Surrogate-model predictions for possibly hypothetical materials (not simulated directly):

| Formula | Symmetry | Method | Remark | Estimated band gap E$_{g}$ [eV] |
|---|---|---|---|---|
| Ba4Sr5Mn8TiO27 | R-3m | ML-r²SCAN | - | 2.20 |
| Cs$_{2}$Er$_{2}$P$_{10}$O$_{29}$ | R$\bar{3}$ | ML-vdW-DF3-opt2 | 4f levels left out | 5.39 |
| PuNi$_{2}$Si$_{2}$ | I4/mmm | ML-r²SCAN | - | 0.00 |
| C$_{8}$H$_{20}$NiO$_{4}$P$_{2}$S$_{4}$ | P2$_{1}$/c | ML-r2SCAN+rVV10 | - | 1.85 |